Values estimated by a neural network for materials that may not exist (not simulated directly):

According to ML-r²SCAN, non-crystalline Al₂₃.₃Mg₁₁Ti₃.₃Si₃.₃O₅₉.₁ (remark: a learned potential made the glass) has a ΔE_f of -3.06 eV atom⁻¹.
According to ML-r²SCAN+D3, non-crystalline GaAsSeS (atomic ratio Ga:As:Se:S = 19:29:12:40) (remark: a learned potential made the glass) has a ΔE_f of -0.30 eV atom⁻¹.
At the ML-r²SCAN+D3 level, non-crystalline SiAsSe (atomic ratio Si:As:Se = 14:10:76) (remark: a learned potential made the glass) shows a ΔE_f of -0.15 eV atom⁻¹.
At the ML-r²SCAN+D3 level, amorphous Ge30Te10S36Se24 (remark: a learned potential made the glass) shows a ΔE_f of -0.18 eV atom⁻¹.
At the ML-r²SCAN level, non-crystalline Si₂₇.₅Sc₁₁.₂O₄₀.₅N₂₀.₈ (remark: a learned potential made the glass) shows a ΔE_f of -2.42 eV atom⁻¹.
According to ML-r²SCAN+D3, non-crystalline SiS (atomic ratio Si:S = 26:74) (remark: a learned potential made the glass) has a ΔE_f of -0.51 eV atom⁻¹.
According to ML-r²SCAN+D3, non-crystalline GeSeS (atomic ratio Ge:Se:S = 24:18:58) (remark: a learned potential made the glass) has a ΔE_f of -0.16 eV atom⁻¹.
According to ML-r²SCAN+D3, non-crystalline AsSbSeS (atomic ratio As:Sb:Se:S = 15:27:36:22) (remark: a learned potential made the glass) has a ΔE_f of -0.13 eV atom⁻¹.
According to ML-r²SCAN, non-crystalline Si₂₁.₇Sr₂₀.₉O₄₃.₆N₁₃.₈ (remark: a learned potential made the glass) has a ΔE_f of -2.67 eV atom⁻¹.
According to ML-r²SCAN+D3, non-crystalline GaGeSe (atomic ratio Ga:Ge:Se = 28:29:43) (remark: a learned potential made the glass) has a ΔE_f of -0.34 eV atom⁻¹.
At the ML-r²SCAN+D3 level, amorphous Te19Si18Se56S7 (remark: a learned potential made the glass) shows a ΔE_f of -0.21 eV atom⁻¹.
At the ML-r²SCAN+D3 level, amorphous As17Sc11S72 (remark: a learned potential made the glass) shows a ΔE_f of -0.29 eV atom⁻¹.
According to ML-r²SCAN, amorphous Sb63Al37 oxide (remark: a learned potential made the glass) has a ΔE_f of -2.22 eV atom⁻¹.
At the ML-r²SCAN+D3 level, non-crystalline GaGeS (atomic ratio Ga:Ge:S = 72:10:18) (remark: a learned potential made the glass) shows a ΔE_f of -0.43 eV atom⁻¹.
At the ML-r²SCAN level, non-crystalline Si₂₅.₂Al₉.₈O₆₅ (remark: a learned potential made the glass) shows a ΔE_f of -2.94 eV atom⁻¹.
According to ML-r²SCAN, amorphous Sb52Al48 oxynitride with 22% N (remark: a learned potential made the glass) has a ΔE_f of -1.95 eV atom⁻¹.
At the ML-r²SCAN level, amorphous Al66Sb34 oxynitride with 37% N (remark: a learned potential made the glass) shows a ΔE_f of -1.93 eV atom⁻¹.
According to ML-r²SCAN+D3, non-crystalline GeSbTeSe (atomic ratio Ge:Sb:Te:Se = 23:5:45:27) (remark: a learned potential made the glass) has a ΔE_f of -0.03 eV atom⁻¹.
At the ML-r²SCAN+D3 level, non-crystalline RhGaGeSbSe (atomic ratio Rh:Ga:Ge:Sb:Se = 23:13:6:27:31) (remark: a learned potential made the glass) shows a ΔE_f of -0.63 eV atom⁻¹.
At the ML-r²SCAN level, non-crystalline Te₂₇.₆La₇.₈O₆₀.₁N₄.₅ (remark: a learned potential made the glass) shows a ΔE_f of -1.81 eV atom⁻¹.
At the ML-r²SCAN+D3 level, non-crystalline GaSiTe (atomic ratio Ga:Si:Te = 5:10:85) (remark: a learned potential made the glass) shows a ΔE_f of 0.04 eV atom⁻¹.
At the ML-r²SCAN+D3 level, non-crystalline AsTeS (atomic ratio As:Te:S = 5:36:59) (remark: a learned potential made the glass) shows a ΔE_f of 0.06 eV atom⁻¹.
At the ML-r²SCAN level, amorphous Ta39As37Ti12Y12 oxide (remark: a learned potential made the glass) shows a ΔE_f of -2.66 eV atom⁻¹.
According to ML-r²SCAN, non-crystalline Ge₂₅.₉Y₇.₄Al₅.₄O₄₁.₇N₁₉.₆ (remark: a learned potential made the glass) has a ΔE_f of -1.99 eV atom⁻¹.